Estimated by a model fitted to DFT

| crystal | space group | case | method | remark | result |
|---|---|---|---|---|---|
| cubic diamond (C) | - | O_C–Cu_i pair | estimated HSE | - | binding energy Eb (> 0 is attractive) for Fermi energy at the conduction band edge 3.46 eV |
| m-ZrO2 | - | Ta_Zr–Ta_Zr pair | estimated HSE | - | binding energy Eb (> 0 is attractive) for Ta_Zr× + Ta_Zr× -> (Ta_Zr–Ta_Zr)× 0.16 eV |
| monoclinic HfO2 | P21/c | B on Hf's site next to B on Hf's site | surrogate HSE | - | binding energy Eb (> 0 is attractive) for B_Hf′′ + B_Hf′′ -> (B_Hf–B_Hf)′′′′ 0.47 eV |
| 4H-SiC | P63mc | Cl_i–N_i pair | ML-HSE | - | binding energy Eb (> 0 is attractive) for Cl_i′ + N_i′ -> (Cl_i–N_i)′′ 0.76 eV |
| wurtzite ZnO | - | F_O–N_i pair | ML-predicted HSE | - | binding energy Eb (> 0 is attractive) for neutral pair from neutral constituents 1.88 eV |
| cubic ZnSe | - | C_Zn–Cu_i pair | ML-HSE | - | binding energy Eb (> 0 is attractive) for C_Zn× + Cu_i• -> (C_Zn–Cu_i)• 0.99 eV |
| beta-Si3N4 | - | N_Si–Ti_Si pair | ML-estimated HSE | shallow levels aren't counted | donor level (1+/0) above Ev 1.24 eV |
| monoclinic HfZrO4 | Pc | Ga_Hf–Li_Hf pair, compositionally ordered alloy | ML-predicted HSE | - | binding energy Eb (> 0 is attractive) for Fermi energy at the conduction band edge -0.73 eV |
| diamond cubic Si | Fd-3m | B on Si's site next to interstitial vanadium (V, which isn't a vacancy) | surrogate HSE | shallow levels aren't counted | donor level (1+/0) below Ec 0.31 eV |
| sapphire (Al2O3) | - | Li_i–N_i pair | estimated HSE | shallow levels aren't counted | donor level (1+/0) above Ev 2.99 eV |
| rhombohedral perovskite LaAlO3 | - | Hf_La–Ni_i pair | surrogate HSE | shallow levels aren't counted | double donor level (2+/1+) above Ev 3.3 eV |
| h-BN | P63/mmc | Ga on B's site next to interstitial Be | estimated HSE | shallow levels aren't counted | donor level (1+/0) above Ev 3.06 eV |